Approximate values: calculated results with some random noise added.

For the junction between AlSb and Al0.8125Ga0.1875Sb on GaSb(001), approximate HSE06+SOC gives the conduction band offset Ec(second layer) − Ec(first layer) as -0.2 eV.
With approximate r2SCAN with HSE06 band edges, the EF − Ev at the interface for the Ni2Si/CdZnTe2(110) interface (remark: this method failed a lab check: a barrier's change between two contacts on one III–V crystal; this method failed a lab check: a barrier's change between two nitrides or other such compounds on Si or Ge) is about 1.21 eV.
The approximate r2SCAN+rVV10 functional places the unrelaxed W_sep for the NbC(100)/1L BiOI junction at 0.7 J m⁻².
Next is substitutional Te on the As or P site at the In0.5Al0.5As/InP(001) heterointerface (impurity sheet density 1.43×10¹⁴ cm⁻²), where approximate r²SCAN puts the dopant energy at the interface relative to that in bulk In0.5Al0.5As at about -0.13 eV.
For N on O's site next to a vacancy of O in Si2N2O (Cmc21), the binding energy Eb (positive = bound) for (N_O–V_O)′ from N_O′ + V_O^× expected from approximate HSE is about -0.15 eV.
Within approximate r2SCAN+rVV10 with HSE06 band edges, the EF − Ev at the interface for Ti(0001) deposited on cubic ZrO2(110) (remark: this method failed a lab check: a barrier's change between two metals on one substrate) comes to 4.23 eV.
